Surrogate-model predictions for possibly hypothetical materials (not simulated directly).

Calculations on a neutral Bi vacancy in BiAsS6 in P-421m (Bi-rich) with ML-r²SCAN+rVV10 yield a formation energy of 2.75 eV. Calculations on a SrHf0.75Zr0.25O3/KNb0.25Ta0.75O3 heterostructure, (001) orientation, at the in-plane lattice constant of SrZrO3 with an ML model of a dielectric-dependent hybrid + SOC (remark: this method failed a lab check) yield an electron barrier from the first layer into the second of -2.43 eV. With ML-r²SCAN+rVV10 with HSE06 band edges, we obtain for a Te (10-10)/Na2O (110) junction a valence offset (film less substrate) of 1.65 eV. With ML-r²SCAN+rVV10, we obtain for Cs3BiSe3(101) surface in #15 a surface energy of 0.23 J/m2. Calculations on V4H9ClO4S in #7 with ML-r²SCAN+rVV10 yield a hole mass of 15.1 m_e. Calculations on Pr2MgCdSb2O2 in #115 with ML-HSE (remark: 4f levels left out) yield an estimated band gap of 1.52 eV. Calculations on a crystalline PbRu/HfO2 stack with ML-r²SCAN (remark: a learned potential made the glass; this method failed a lab check) yield an effective work function of 4.30 eV. Calculations on Hf4ZnC2Bi in #187 with ML-r²SCAN yield a plasma frequency of 4.19 eV.